Task: estimate the ML-r2SCAN+rVV10 result for Zn3AsTe2 [P1, triclinic] (300 K).
Answer: phonon thermal diffusivity D_ph 2.83 mm²/s